Machine-learning estimates, not calculations

4H-carborundum, Cl substituting for C adjacent to Ti substituting for Si / ML-predicted hybrid DFT (HSE06) (remark: shallow levels aren't counted) / (2+/3+) level relative to the valence band maximum 1.33 eV
diamond cubic elemental silicon, substitutional Be adjacent to substitutional Sb / ML-estimated hybrid DFT (HSE06) / binding energy Eb for (Be_Si–Sb_Si) (q = -1) from Be_Si (q = -2) + Sb_Si (q = +1) (energy cost of separating the pair) 1.14 eV
α-quartz germanium(IV) oxide, Ca substituting for Ge adjacent to H at an interstitial site / ML-hybrid DFT (HSE06) / binding energy Eb for (Ca_Ge–H_i) (q = +1) from Ca_Ge (q = 0) + H_i (q = +1) (energy cost of separating the pair) 1.49 eV
monoclinic ZrO2 (P21/c), C on Zr's site next to Ca on Zr's site / estimated hybrid DFT (HSE06) (remark: shallow levels aren't counted) / (4−/2−) level relative to the valence band maximum 4.58 eV